# Machine-learning estimates for possibly hypothetical materials (not simulated directly)

[ML-r2SCAN+rVV10] amorphous PTeSe (atomic ratio P:Te:Se = 61:19:20) (remark: a learned potential made the glass): elastic modulus = 22 GPa
[ML-r2SCAN with HSE06 band edges] Bi1 O19 Ta7 (P-6c2), Ti dopant on a Ta site (Ti_Ta), optimal growth conditions for forming the defect (remark: further charges may be stable): midgap formation energy = 0.4 eV
[ML-r2SCAN+rVV10 with HSE06 band edges] silver(111) in contact with barium fluoride (111): n-type Schottky barrier = 3.6 eV
[ML-r2SCAN with HSE06's shift] amorphous Hf12.2Ca9.5Y9.1Al8.7O60.6 (remark: a learned potential made the glass; this method failed a lab check): estimated Tauc band gap = 5.6 eV